Throughout this document, values are a machine-learned model's estimates of what the named functional would produce, not calculations or measurements. Some random noise has been added.

The entry for the Mo(110)/rhombohedral perovskite-type LaAlO3(10-14) boundary decorated with Ti at 7.4 atoms per nm² (remark: not checked against measurements) records the ML-r2SCAN relaxed work of adhesion as 1.5 J/m2.
For substitutional Sn on the Ga site next to Ni at an interstitial site in Ga2O3 (C2/m), ML-HSE06 gives the pair binding strength (energy by which the neutral pair lies below its separate neutral constituents) as 0.2 eV.
When a single Ba atom replacing Al directly beside interstitial F in Al2O3 (R-3c) is treated with ML-HSE06, the defect binding energy (pair and separate parts all uncharged, positive means bound) is 0.77 eV.
Using ML-r2SCAN, we find that the relaxed work of adhesion for the Cr(110)/GeO2(110) (rutile structure) interface after the addition of 1.1e15 atoms/cm² of H (remark: not checked against measurements) is 0.6 J/m2.
The ML-HSE06 number for the binding energy (separated minus paired, all defects neutral) of Bi at a site normally held by As adjacent to a single Al atom replacing B in zinc-blende BAs is 0.0 eV.
ML-HSE06 | the first-neighbour pair formed by Cd on a host lattice site and one Pd atom in an interstitial position in germanium | binding energy (energy released when two neutral defects form a neutral pair) | 1.4 eV
The binding energy (neutral pair relative to its separate neutral parts, positive if bound) for the nearest-neighbour pair of one Sn atom in place of a host Si atom and substitutional vanadium on the Ge site in SiGe, ordered as zinc blende (the real alloy is random), according to ML-HSE06, is 0.6 eV.
System: interstitial Ti at the SiGe(001) face beneath a layer of RhSi (remark: an idealized interface); functional: ML-r2SCAN; interfacial segregation energy (energy at the preferred interface site, taking the semiconductor interior as zero): -2.22 eV.
[ML-r2SCAN] The relaxed adhesion energy (work per area to split the interface, minimized over which surface keeps the impurity) for the Ta(110)/BaO-ended cubic perovskite-type BaTiO3(001) interface with a sheet density of 1.4e15 Mg atoms per cm² (remark: not checked against measurements) is 0.57 J/m².
[ML-r2SCAN] The work of separation (relaxed, with the impurity staying on whichever surface gives the lower energy) for the interface between Sb(0001) and Si-ended FeSi-type CoSi(111) containing F at a dose of 3.0e14 cm^-2 (remark: not checked against measurements) is about 0.7 J/m2.
In the case of the Fe interstitial added to a vacant site bordered by three Zn in substitutional positions in germanium (remark: all defects neutral), the interstitial trapping energy from ML-HSE06 is 1.68 eV.
The ML-HSE06 prediction for the defect binding energy (pair and separate parts all uncharged, positive means bound) of Fe at a site normally held by Si and substitutional La on the Si site side by side in SiGe, ordered as zinc blende (the real alloy is random) is about 1.1 eV.
Note on a film of Ru(0001) on baddeleyite-type HfO2(111) with C impurities at 8.2e14 cm⁻² at the interface (remark: this method failed a lab check: a work of adhesion's change between two substrates): work of separation (relaxed, with the impurity staying on whichever surface gives the lower energy) with ML-r2SCAN+rVV10 is about 1.8 J/m².
In the ML-r2SCAN+rVV10 description of a film of Ag(001) on CoSi2(111) (fluorite structure) with B at 1/2 monolayer coverage at the interface (remark: this method has passed no lab check, and failed one on pairs that react), the relaxed adhesion energy (work per area to split the interface, minimized over which surface keeps the impurity) is 2.0 J/m2.
The ML-HSE06 functional places the trap binding energy (last interstitial only, all species neutral, positive if trapped) for the B interstitial added to a complex of one vacancy and two B on adjoining lattice sites in Ge (Fd-3m) at 5.22 eV.
Entry for the vacancy-centred Be4V cluster in Si (Fd-3m) with one Al atom in an interstitial position attached: ML-HSE06 sequential binding energy (energy with which the preformed neutral cluster holds one further neutral interstitial) = 2.9 eV.
The ML-HSE06 result for the defect-pair binding energy (all species neutral, positive for attraction) of SiGe, ordered as zinc blende (the real alloy is random) containing Sc on the Ge sublattice and the Ru interstitial as nearest neighbours is 2.01 eV.
